Surrogate-model predictions

Formula & Space group & System & Method & Remark & Result \\
\hline
alpha-quartz GeO2 & - & 1NN complex of a single As atom replacing Ge with a single B atom replacing Ge & ML-HSE06 & - & binding energy (positive if they attract) (As_Ge(+1) + B_Ge(-1) → As_Ge–B_Ge(0)) 0.87 eV \\
rutile TiO2 & - & nearest-neighbor pair of a K_i interstitial and Mg substituting for Ti & surrogate HSE06 & - & association energy for Mg_Ti(-2) + K_i(+1) → Mg_Ti–K_i(-1) 0.24 eV \\
β-Ga2O3 & - & Be_Ga-Cu_i pair & ML-predicted HSE06 & - & binding energy (positive if they attract) (Be_Ga(-1) + Cu_i(+1) → Be_Ga–Cu_i(0)) 1.11 eV \\
silicon & - & nearest-neighbor pair of Pt substituting for Si and Br on the Si site & surrogate HSE06 & - & binding energy with pair and constituents neutral 1.65 eV \\
zinc-blende InP & - & Se at a site normally held by P adjacent to a single Cr interstitial & ML-estimated HSE06 & - & pair binding energy (Se_P(+1) + Cr_i(0) → Se_P–Cr_i(+1)) 0.11 eV \\
wurtzite AlN & - & S occupying one N site and the As_N substitutional defect on neighbouring sites & ML-estimated HSE06 & shallow levels aren't counted & position of the +1/0 level above the VBM 5.19 eV \\
monoclinic ZrO2 & P21/c & nearest-neighbour configuration of Re occupying one Zr site and Mo on the Zr sublattice & ML-predicted HSE06 & - & complex binding energy, Mo_Zr(-1) + Re_Zr(0) → Mo_Zr–Re_Zr(-1) 0.31 eV \\
litharge-type SnO & - & O-site As with an adjacent O vacancy with charge -1 & ML-estimated HSE06 & - & energy barrier for diffusion (excluding formation) 2.3 eV \\
alpha-quartz SiO2 & - & fluorine at an oxygen site paired with a nitrogen atom at an interstitial site & ML-HSE06 & shallow levels aren't counted & position of the +1/0 level above the VBM 1.34 eV \\
monoclinic HfO2 & P21/c & complex of a silicon atom occupying a hafnium site and a Li_i interstitial & estimated HSE06 & - & binding energy associated with Si_Hf(-1) + Li_i(+1) → Si_Hf–Li_i(0) 1.08 eV \\
MgO & - & +4 state of Ge interstitial, rock-salt & ML-predicted r2SCAN & - & migration enthalpy 2.37 eV \\
corundum (Al2O3) & - & Ag on Al's site next to interstitial O & ML-HSE06 & - & binding energy in the neutral charge state 1.36 eV \\
h-BN & P63/mmc & nearest-neighbour pair of a single Hf atom replacing B and Mn at a site normally held by B & ML-HSE06 & shallow levels aren't counted & -1/-2 level, VBM-referenced 5.29 eV \\
zinc-blende CdTe & - & complex of the Ca-on-Cd substitution and a vacant Cd site at nearest-neighbour separation & ML-predicted HSE06 & shallow levels aren't counted & ε(0/-2) above the valence band maximum 0.64 eV \\
C & Fd-3m & B_C-K_i pair & ML-predicted HSE06 & - & binding energy, neutral complex from neutral partners 6.54 eV \\
wurtzite GaN & - & Na_Ga-Ga_i complex & ML-predicted HSE06 & - & binding energy for E_F pinned at mid-gap 4.83 eV \\
Si2N2O & Cmc21 & 0 state of diffusing Se interstitials, orthorhombic & ML-r2SCAN & - & migration enthalpy 0.69 eV \\
zinc-blende ZnSe & - & lithium replacing a zinc atom paired with tin at a zinc site & ML-predicted HSE06 & - & defect-pair binding energy for Li_Zn(-1) + Sn_Zn(0) → Li_Zn–Sn_Zn(-1) 0.13 eV \\
zinc-blende ZnS & - & complex of lanthanum substituting for zinc and a N_i interstitial & ML-predicted HSE06 & - & binding energy for all-neutral constituents 2.83 eV \\
ZnTe & F-43m & complex of C replacing a Te atom and a F interstitial & estimated HSE06 & - & binding energy (positive if they attract) (between neutral defects) 0.99 eV \\
2H-WSe2 & - & Ga on the W sublattice directly beside a single N interstitial & ML-estimated HSE06 & - & binding energy (Fermi level at mid-gap) 1.87 eV \\
In2O3 & Ia-3 & interstitial Zr diffusion, bixbyite, charge +2 & surrogate r2SCAN & - & diffusion barrier 1.87 eV \\
zinc-blende GaSb & - & interstitial La, q = +3 & surrogate r2SCAN & - & migration barrier 1.39 eV \\
CaF2 & Fm-3m & mobile interstitial Mo carrying total charge +2, fluorite-type & ML-r2SCAN & - & diffusion barrier 2.07 eV \\
CuAu-I ordered InGaAs2 & P-4m2 & Mo substituting for Ga adjacent to the Mn-on-Ga substitution, an ordered alloy & ML-predicted HSE06 & shallow levels aren't counted & E(0/-1) − E_VBM 0.57 eV \\
4H-SiC & - & nearest-neighbor pair of a N atom at an interstitial site and B substituting for C & ML-HSE06 & - & binding energy (positive if they attract) (B_C(0) + N_i(+2) → B_C–N_i(+2)) 3.44 eV \\
zinc-blende AlAs & - & Ga substituting for Al and substitutional Te on the As site side by side & estimated HSE06 & - & stabilization energy of the pair in Ga_Al(0) + Te_As(+1) → Ga_Al–Te_As(+1) 0.08 eV \\
zinc-blende BAs & - & 0 state of vacancy-mediated Ge_B (V_B partner) & estimated r2SCAN & - & migration barrier 4.06 eV \\
germanium & - & complex of Zr at a Ge site and a missing Ge atom & estimated HSE06 & shallow levels aren't counted & thermodynamic -1/-2 level above the valence band 0.29 eV \\
hafnon, HfSiO4 & - & As interstitial, q = 0 & ML-estimated r2SCAN & - & migration enthalpy 0.57 eV \\
TiC & Fm-3m & As migration by the vacancy mechanism, rock-salt, on Ti's site, paired with a vacancy of Ti & ML-estimated r2SCAN & - & rate-limiting migration barrier 4.91 eV \\
InGaZnO4 & P2/m & substitutional Ga on the O site paired with Ga occupying one Zn site at nearest-neighbour distance, an ordered alloy & estimated HSE06 & - & binding energy associated with Ga_O(+1) + Ga_Zn(+1) → Ga_O–Ga_Zn(+2) 0.18 eV \\